Estimates only: a machine-learned model predicted what each named method would give, and no value below is a calculation or measurement. Some random noise has been added.

For a vacancy of La next to Au on Al's site in rhombohedral LaAlO3 (R-3c), the ML-HSE06 E_bind (neutral defects, energy released on pairing) is about 0.9 eV.
The short answer is that the ML-r2SCAN+rVV10 relaxed separation work for the Co (0001)/HfO2 (001) (tetragonal zirconia type) interface after the addition of 3.1 atoms/nm² of nitrogen (remark: this method failed a lab check: a work of adhesion's change between two substrates) is 1.0 J/m2.
Turning to the interface between Cu (111) and rock salt-structured TiN (110) containing carbon at a dose of 1.1e15 cm^-2 (remark: this method has passed no lab check, and failed one on pairs that react), the ML-r2SCAN+rVV10 relaxed separation work (lower of the values for leaving the impurity on the film or on the substrate) amounts to about 2.3 J/m2.
The ML-HSE06 functional places the association energy (neutral pair from neutral constituents, isolated defects minus complex) for the scandium-nitrogen pair (Sc<sub>i</sub>–N<sub>O</sub>) in rutile stannic oxide at 3.05 eV.
For Ca on Ce's site next to Ru on Ce's site in ceria (CeO2), ML-HSE06 gives the pairing energy (energy released on pairing) for neutral pair from neutral constituents as 0.13 eV.
Here the total binding energy (neutral cluster relative to all its separate neutral parts, positive if bound) for a complex of one vacancy and one Al and one B on adjoining lattice sites in Ge is given by ML-HSE06 as 0.7 eV.
Within the ML-HSE06 approximation, the binding energy E$_b$ (neutral defects, energy released on pairing) for Ba on a lattice site adjacent to N on a lattice site in Ge takes the value 2.6 eV.
For Ag (001) deposited over an amount of chlorine equivalent to 0.87 ML on C40-structured TaSi2 (11-21) (remark: not checked against measurements), the ML-r2SCAN relaxed work of adhesion is about 0.4 J/m2.
With ML-HSE06, the binding energy of the complex for neutral defects (> 0 is attractive) for the sodium-molybdenum pair (Naᵢ–Mo_Ge) in quartz-type germania is 3.5 eV.
We report the ML-r2SCAN segregation energy (best interface site versus semiconductor bulk, negative values favour pile-up) for indium occupying one Ge site at the interface between ZrGe (FeB type) and Ge (001) (remark: an idealized interface) as -0.80 eV.
[ML-r2SCAN] The interface segregation energy (lowest-energy interface site minus semiconductor bulk site) for interstitial hafnium at the plane of contact between Zr5Ge3 (Mn5Si3 type) and SiGe (110) (remark: an idealized interface) is -2.7 eV.
We consider a single iron interstitial sitting between the Ni3Ge film and the SiGe (001) surface (remark: an idealized interface), for which the ML-r2SCAN segregation energy per atom (most stable interface position minus a position inside the semiconductor) is about -1.9 eV.
Note that the ML-r2SCAN bulk-to-interface transfer energy (dopant energy at the best interface site minus that in the semiconductor) for Sb on Si (110) with the molybdenum interstitial at the interface (remark: an idealized interface) is about -0.3 eV.
